Estimates for ideal, clean interfaces

| formula | theory | remark | result |
|---|---|---|---|
| MgAu(100) on top of Ca3PN(110) | estimated r²SCAN+rVV10 | this method failed a lab check: work of separation | work per unit area to separate the interface into two free surfaces 1.2 J m-2 |
| NbIr3(110) on top of HfRu(100) | estimated r²SCAN+rVV10 | - | work per unit area to separate the interface into two free surfaces 5.7 J m-2 |
| magnesium bromide (0001) on top of barium iodide (001) | estimated r²SCAN+rVV10 | - | work per unit area to separate the interface into two free surfaces 0.2 J m-2 |
| cesium(100) on top of TaRu(101) | estimated r²SCAN+rVV10 | - | work per unit area to separate the interface into two free surfaces 1 J m-2 |
| Cmcm CaTi2O4(001) on C2/c Pd5B2(201) | estimated r²SCAN+rVV10 | - | work per unit area to separate the interface into two free surfaces 2.3 J m-2 |
| Ti-terminated 211 MAX-structured Ti2AlC(0001) covered by titanium(0001) | estimated r²SCAN+rVV10 | this method has passed no lab check, and failed one on pairs that react | reversible work per unit area to separate the interface into two free surfaces 4.3 J m-2 |
| Cmcm SrSn(010) on P63/mmc MgMoN2(0001) | estimated r²SCAN+rVV10 | this method failed a lab check: work of separation | work per unit area to separate the interface into two free surfaces 1.7 J m-2 |
| Fm-3m Ag(111) on F-43m BAs(110) | estimated r²SCAN+rVV10 | this method failed a lab check: work of separation | work per unit area to separate the interface into two free surfaces 1.3 J m-2 |
| manganese antimonide (10-10) on top of Ru5Si3(110) | estimated r²SCAN+rVV10 | - | work per unit area to separate the interface into two free surfaces 2.9 J m-2 |
| P63/mmc La(0001) on Fm-3m Al(111) | estimated r²SCAN+rVV10 | - | work per unit area to separate the interface into two free surfaces 2.2 J m-2 |
| α-MoB-structured tungsten monoboride (110) covered by nickel(111) | estimated r²SCAN+rVV10 | this method has passed no lab check, and failed one on pairs that react | reversible work per unit area to separate the interface into two free surfaces 4.3 J m-2 |
| magnesium orthosilicate (100) on top of lithium nitride (11-20) | estimated r²SCAN+rVV10 | - | work per unit area to separate the interface into two free surfaces 1.4 J m-2 |
| strontium metaantimonate (11-20) on top of lead(II) oxide (100) | estimated r²SCAN+rVV10 | - | work per unit area to separate the interface into two free surfaces 0.5 J m-2 |
| MgPd(110) on top of thallium bismuth telluride (01-12) | estimated r²SCAN+rVV10 | this method failed a lab check: work of separation | work per unit area to separate the interface into two free surfaces 1.2 J m-2 |
| titanium disilicide (001) (Fddd) on top of barium hexafluorotitanate (11-20) | estimated r²SCAN+rVV10 | this method failed a lab check: work of separation | work per unit area to separate the interface into two free surfaces 0.7 J m-2 |
| Pm(0001) on top of OsAs2(010) | estimated r²SCAN+rVV10 | this method failed a lab check: work of separation | work per unit area to separate the interface into two free surfaces 3 J m-2 |